Machine-learning estimates, not calculations

SiC(100) (F-43m)/orthorhombic GeS(100) interface by ML-predicted r2SCAN+rVV10 → work of separation 3.32 J/m²
cubic Cu₃TaS₄(100)/orthorhombic CaTiO₃(010) interface by ML-predicted r2SCAN+rVV10 → work of separation 1.07 J/m²
cubic Rb₂Te(111)/cubic Si(110) interface by ML-predicted r2SCAN+rVV10 → work of separation 0.57 J/m²
cubic BeSe(100)/cubic RbAu(100) interface by ML-predicted r2SCAN+rVV10 → work of separation 0.96 J/m²
C2/m Hf2Te(001) on Pm-3m PbTiO3(110) by ML-predicted r2SCAN+rVV10 (remark: this method failed a lab check: work of separation) → work of separation 1.19 J/m²
tetragonal CuInSe₂(103)/rhombohedral RbDyO₂(0001) interface by ML-predicted r2SCAN+rVV10 → work of separation 0.39 J/m²
cubic RbMnF₃(100)/orthorhombic Pb₂OClF(010) interface by ML-predicted r2SCAN+rVV10 → work of separation 0.42 J/m²
hexagonal ZrB₂(10-11)/cubic LaBi(100) interface by ML-predicted r2SCAN+rVV10 → work of separation 2.01 J/m²
cubic PtSn₂(110)/tetragonal Ta₂Ni(211) interface by ML-predicted r2SCAN+rVV10 → work of separation 2.97 J/m²
orthorhombic VB(001)/cubic BN(110) interface by ML-predicted r2SCAN+rVV10 (remark: this method failed a lab check: work of separation) → work of separation 2.43 J/m²
TiSi₂(111) (Fddd)/tetragonal Li₂CN₂(100) interface by ML-predicted r2SCAN+rVV10 (remark: this method failed a lab check: work of separation) → work of separation 0.58 J/m²
orthorhombic ZrPtGe(001)/cubic TiTc(111) interface by ML-predicted r2SCAN+rVV10 → work of separation 4.3 J/m²